Predictions of a model fitted to DFT for known or invented materials

| Crystal | Space group | Functional | K/μ |
|---|---|---|---|
| La13MnZn10In2Sn2 | Pm | ML-r²SCAN | 2.03 |